Task: estimate the ML-r²SCAN+rVV10 result for Na6GeBi2Se13 (space group Pm).
Answer: rigidity modulus 12.7 GPa

Q: What does ML-r²SCAN+rVV10 give for Rb3LiU3S8 (space group No. 166)?
A: The average electron effective mass is 4.8 mₑ.

Q: What does ML-r2SCAN meta-GGA give for ZnPbO2 (space group No. 11)?
A: The electronic contribution to the dielectric constant from r2SCAN is 5.31.

Task: estimate the ML-r2SCAN meta-GGA result for Tb4FeSn6Ge6 (space group No. 229).
Answer: rigidity modulus 36.0 GPa

Q: What does ML-HSE06 hybrid DFT give for the FrAsP2O8(0001) surface (space group No. 147) (from the bulk band edges)?
A: The valence band maximum below the vacuum level is 6.41 eV.

Task: estimate the ML-r²SCAN+rVV10 result for amorphous Hf19.8Zn17.8Y2O60.4 (remark: a learned potential made the glass).
Answer: modulus of elasticity 121 GPa

Q: What does ML-r²SCAN+rVV10 with HSE06 band edges give for RuAl(110)/GeO2(110) (rutile type)?
A: The Schottky barrier height for electrons is 0.80 eV.

Task: estimate the ML-HSE06 hybrid DFT result for an arsenic atom occupying a magnesium lattice site (As(Mg)) in kesterite copper magnesium tin sulfide (remark: further charges may be stable).
Answer: donor level (+1/0) above Ev 1.10 eV

Task: estimate the ML-r²SCAN+rVV10 with HSE06 band edges result for monolayer SnS2/TaSe2 (remark: this method failed a lab check).
Answer: Schottky barrier height for electrons 0.65 eV

Q: What does ML-r2SCAN meta-GGA give for Ho(OH)3 (space group P63/m)?
A: The bulk modulus is 83 GPa.

Q: What does ML-r2SCAN meta-GGA give for the Mo5Si3/AlN(0001) metal-semiconductor junction?
A: The interface energy E_int is 2.73 J/m².

Task: estimate the ML-r2SCAN meta-GGA result for ZrTlSnSbO8 (space group No. 187).
Answer: effective hole mass 2.68 mₑ

Q: What does ML-DD-RSH-CAM give for a gold atom occupying a bismuth lattice site (Au(Bi)) in eulytite-type bismuth germanate (remark: further charges may be stable)?
A: The donor level (+1/0) above Ev is 1.63 eV.

Q: What does ML-r2SCAN meta-GGA give for the V2PdFe(110) surface (space group No. 225)?
A: The work function is 4.45 eV.

Task: estimate the ML-r²SCAN+rVV10 result for Cmmm BiTi8O7(010) on P63mc GaN(10-10) (remark: this method failed a lab check).
Answer: work of separation W_sep 1.90 J/m²

Q: What does ML-r²SCANh give for Al3Si6Ag3Te4As14 (space group No. 13)?
A: The formation enthalpy is -0.21 eV atom⁻¹.

Task: estimate the ML model of a dielectric-dependent hybrid + spin-orbit coupling result for β-Al0.5Ga1.5O3/β-Al1.5In0.5O3 on β-Al0.5In0.5GaO3(010) (remark: this method failed a lab check).
Answer: valence band offset Ev(β-Al0.5Ga1.5O3) − Ev(β-Al1.5In0.5O3) 0.36 eV

Task: estimate the ML-r2SCAN meta-GGA result for YScMgAl (space group No. 216).
Answer: plasma frequency 3.06 eV

Q: What does ML-r²SCAN+U give for RbPu(CO3)2 (space group No. 15)?
A: The average electron effective mass is 18.2 mₑ.

Q: What does ML-HSE06 hybrid DFT give for Lu3Zr2Sb9Se2S20 (space group P21)?
A: The predicted band gap is 1.78 eV.

Task: estimate the ML-r²SCAN+rVV10 result for amorphous Si30.5Hf8.2La2.5O14.1N44.7 (remark: a learned potential made the glass).
Answer: density 4.74 g/cm^3

Task: estimate the ML-r²SCAN with HSE06's shift result for amorphous AlInAsSe (atomic ratio Al:In:As:Se = 23:11:44:22) (remark: a learned potential made the glass; this method failed a lab check).
Answer: predicted Eg (Tauc) 1.50 eV

Q: What does ML-r2SCAN meta-GGA give for Ni2Ge on InGaP2(110)?
A: The interface energy E_int is 0.85 J/m².

Q: What does ML-r²SCAN+U give for Mg3ZnO4 (space group No. 65) (remark: without LO-TO splitting)?
A: The highest optical phonon frequency at Γ is 587 cm^-1.